Surrogate-model predictions

* W(110)/LaInO3(100): ML-estimated r2SCAN+rVV10 (remark: this method failed a lab check: a work of adhesion's change between two substrates) work of separation 2.7 J/m²
* Cr2AlC(0001)/rhombohedral MoS2(0001) interface: ML-estimated r2SCAN+rVV10 (remark: this method failed a lab check: work of separation) work of separation 1.9 J/m²
* SrCaGe(001)/PbBr2(001) interface: ML-estimated r2SCAN+rVV10 work of separation 1.3 J/m²
* P21/m Nb2Se3(10-1) on I4/mmm Ba2ZrS4(001): ML-estimated r2SCAN+rVV10 (remark: this method failed a lab check: work of separation) work of separation 0.4 J/m²
* Fm-3m Rh2P(111) on Pnma NiSi(001): ML-estimated r2SCAN+rVV10 work of separation 3 J/m²
* Cu3Sn(001)/Be(10-11) interface: ML-estimated r2SCAN+rVV10 work of separation 2.2 J/m²
* R-3m Bi(0001) on Fm-3m Xe(111): ML-estimated r2SCAN+rVV10 (remark: this method failed a lab check: work of separation) work of separation 0.2 J/m²
* SiTe2(0001)/GeSb2Te4(0001) interface: ML-estimated r2SCAN+rVV10 (remark: this method failed a lab check: work of separation) work of separation 0.3 J/m²
* Sr(10-11)/AlB2(0001) interface: ML-estimated r2SCAN+rVV10 work of separation 2.5 J/m²
* HfB12(111)/LuIr2(111) interface: ML-estimated r2SCAN+rVV10 work of separation 6 J/m²
* Na(110)/LaPO4(010): ML-estimated r2SCAN+rVV10 (remark: this method failed a lab check: a work of adhesion's change between two substrates) work of separation 0.5 J/m²
* P213 RhSi(100) on Pm-3m NbRh3(111): ML-estimated r2SCAN+rVV10 work of separation 4.2 J/m²